Output of a DFT surrogate for possibly hypothetical materials:

We ran ML-DFT (r2SCAN) on HfPd$_{3}$ in contact with InGaP$_{2}$(001) and found that its interfacial energy σ is 1.00 J m⁻².

When Cr$_{3}$Ge in contact with H-terminated diamond(110) is calculated with ML-DFT (r2SCAN), the interfacial energy σ is 1.35 J m⁻².

When ScPt on AlN(000-1) is calculated with ML-DFT (r2SCAN), the interfacial energy σ is 1.61 J m⁻².

We ran ML-DFT (r2SCAN) on AuCu$_{3}$ in contact with gallium arsenide (110) and found that its interfacial energy σ is 0.97 J m⁻².

We ran ML-DFT (r2SCAN) on ScIn$_{3}$ in contact with aluminum phosphide (001) and found that its interfacial energy σ is 0.51 J m⁻².

When Ti4P3 on Ge(001) is calculated with ML-DFT (r2SCAN), the interfacial energy σ is 1.13 J m⁻².

When Ti$_{5}$Ge$_{3}$ in contact with SiGe(110) is calculated with ML-DFT (r2SCAN), the interfacial energy σ is 0.80 J m⁻².

We ran ML-DFT (r2SCAN) on Mo2B on Ge(111) and found that its interfacial energy σ is 1.50 J m⁻².

We ran ML-DFT (r2SCAN) on yttrium in contact with c-BN(110) and found that its interfacial energy σ is 1.04 J m⁻².

We ran ML-DFT (r2SCAN) on ScIr on Ga2AsSb(001) and found that its interfacial energy σ is 0.52 J m⁻².

We ran ML-DFT (r2SCAN) on RhIn in contact with gallium phosphide (110) and found that its interfacial energy σ is 0.81 J m⁻².

We ran ML-DFT (r2SCAN) on V$_{3}$B$_{2}$ in contact with Ga$_{2}$AsSb(110) and found that its interfacial energy σ is 1.52 J m⁻².